Neural-network predictions for real and hypothetical materials:

Crystal; Space group; System; Method; Energy to exchange two nearby atoms [eV]
PdScSi; Pnma; Si–Pd exchange defect, charge: 0; ML-DFT-r2SCAN; 1.52
BeAs2; C2/c; Be–As exchange defect, charge: 0; ML-DFT-r2SCAN; 2.70
SnMgY2; P4/mmm; Y–Sn exchange defect, charge: 0; ML-DFT-r2SCAN; 2.15
HfGdKO4; P-421m; Hf–Gd exchange defect, charge: 0; ML-DFT-r2SCAN; 0.89